Approximate values: calculated results with some random noise added.

The entry for the Mo Σ19(116) GB with co-segregated C (interstitial site 3), S (large-volume substitutional site) and O (small-volume substitutional site) records the approximate r2SCAN (VASP, on a learned potential's structure, cutoff ev: 450, mesh ang: 32, semicore: True) mean segregation energy ΔE_seg per point defect as -1.23 eV.
We report the approximate r2SCAN migration barrier for 3D diffusion for Pt-vacancy-assisted migration of Pt-site Si in fcc platinum (remark: The final single points moved r2SCAN's barrier by -0.10 eV, so it depends on the k-points, or on which electronic state a run finds) as about 0.86 eV.
Modelling the Cu Σ11(113) grain boundary with O at interstitial site 1 and C substituted at the loose site with approximate LDA (VASP, on a learned potential's structure), one finds that the mean segregation energy ΔE_seg per point defect is about -0.64 eV.
Entry for C in place of Ge or Si at the interface of Si0.5Ge0.5 on Si(111) (0.65×10¹⁴ per cm²) (remark: the alloy is an ordered stand-in): approximate r2SCAN energy of segregation to the interface from within Si0.5Ge0.5 = about -0.12 eV.
